Approximate values: calculated results with some random noise added.

The approximate r2SCAN result for the (0/+) CTL above the VBM of the Nb_Hf-S_O complex in monoclinic hafnium oxide (remark: a level of Nb_Hf–S_O may be missing) is about 2.99 eV.
The segregation energy from bulk GaN obtained with approximate HSE06 for a substitutional In impurity (Al or Ga site) at the AlN/GaN(0001) interface (2.85×10¹⁴ cm⁻²) is about -0.2 eV.
For a system consisting of the O_i-O_i complex in IGZO (P2/m, ordered alloy structure), the approximate r2SCAN E_bind (O_i′′ + O_i× -> (O_i-O_i)′′, isolated defects minus complex) is 0.70 eV.
The value we adopt for the approximate HSE06 migration energy for two-dimensional diffusion in the (0 0 1) plane of B_i migration in wurtzite zinc oxide (charge state +3) is about 1.3 eV.
The approximate HSE06 number for the energy of segregation from the germanium interior to the interface of substitutional Sb on Ge or Si sites at the Si0.5Ge0.5/Ge(001) interface (1.55×10¹⁴ cm⁻²) (remark: the alloy is an ordered stand-in) is about -0.15 eV.
The approximate r2SCAN (VASP, relaxed) data give the electron injection barrier shift for S for Si in the film (site 2, with 5 Ti, 2 Ge and 1 Si as neighbours) at a contact of amorphous Ti0.50(Si,Ge)0.50 on Si0.5Ge0.5, sample 22 as about -0.03 eV.
[approximate r2SCAN] The maximum E_saddle among steps that move the dopant for diffusion of the Cl_O-V_O complex in zircon-type hafnium silicate (charge state +1) (remark: At the highest saddle the closed shell isn't the lowest electronic state) is 4.15 eV.
The electron injection barrier shift that approximate r2SCAN (VASP, relaxed) assigns to C_Si in the film at the a-Ni0.50Si0.50/Si interface (sample 3, site 3, neighbors: 3 Ni, 2 Si) is -0.06 eV.
With approximate r2SCAN, the energy of segregation from the silicon interior to the interface for Tl substituting for Ge or Si at the Si0.75Ge0.25/Si(110) heterointerface (0.6×10¹⁴ cm⁻²) (remark: the alloy is an ordered stand-in) is -0.14 eV.
With the approximate HSE06 functional, the E_bind (As_Ge• + Sb_Ge• -> (As_Ge-Sb_Ge)••, isolated defects minus complex) for the As_Ge-Sb_Ge complex in α-germanium works out to about -0.66 eV.
